Approximate values from a learned model (not calculations):

ML-r2SCAN run on SrCaHfO4 (space group Pnma, No. 62) finished: mean electron effective mass = 0.69 electron masses
ML-r²SCAN+rVV10, quasi-harmonic to first order run on Li4ZnP2 (space group Cc, No. 9) finished: mean linear thermal expansion at 300 K by r2SCAN = 23.8 10⁻⁶/K
ML-HSE06 run on Ca2PO3N (space group Pnma, No. 62), As atom occupying a N lattice site (As_N) (remark: further charges may be stable) finished: transition level above valence band (0/-1) = 3.90 eV
ML-r2SCAN run on Sr4AlSn3 (space group Pmm2, No. 25) finished: formation energy = -0.67 eV per atom
ML-r2SCAN run on face-centered cubic Rh, dilute Pt solute finished: heat of solution from its element = -0.08 eV
ML-r2SCAN run on Zr0.44La0.35Mg0.12Al0.09O1.66 glass (remark: a learned potential made the glass) finished: static dielectric constant = 22.2
ML-r2SCAN run on Y3ScAl4 (space group P4/mmm, No. 123) finished: formation energy = -0.45 eV per atom
ML-r²SCAN+rVV10 run on BaThBr6 (space group Pmma, No. 51) finished: hole mass = 1.81 m_e
ML-r²SCANh run on NiSnO3 (space group R3c) finished: static dielectric constant = 10.7
ML-r2SCAN run on Ni5C (10-17) surface (space group R-3m, No. 166) finished: work function = 4.86 eV
ML-r2SCAN run on Mg4BeSe5 (120) surface (space group I-4, No. 82) finished: ionization potential = 6.41 eV
ML-r2SCAN run on As3PtGe2O11 (space group P222, No. 16), neutral O vacancy defect (Vac_O), under oxygen-rich conditions finished: formation energy = 1.98 eV